These calculated values have been blurred a little, so none is exact

1. GaN, Ta(i) [+2], wurtzite, unpaired electrons: 1: approximate HSE06 energy barrier for diffusion (excluding formation) (within the (0 0 1) plane) 1.39 eV
2. monoclinic HfO2, In_Hf-Cu_i complex: approximate HSE06 (remark: the host may rearrange around In_Hf–Cu_i(-3); some electrons of In_Hf–Cu_i(-3) may be the host's own; a lower state of In_Hf–Cu_i(-3) may be missing) binding energy (positive if they attract) (In_Hf(-1) + Cu_i(-1) + e⁻ → In_Hf–Cu_i(-3)) 0.27 eV